Machine-learning estimates, not calculations

Formula	Symmetry	System	Theory	Result
ordered Hf$_{0.5}$Zr$_{0.5}$O$_2$	Pc	germanium-nitrogen pair (Ge$_{\mathrm{Zr}}$–N$_{\mathrm{i}}$), chemically ordered alloy	ML-predicted HSE06	pairing energy (positive = bound) for neutral pair from neutral constituents 0.66 eV
beta-Ga2O3	C2/m	Sc on Ga's site next to interstitial Ga	ML-estimated HSE06	pairing energy (positive = bound) for Fermi level at the host's own trapped hole's level 0.37 eV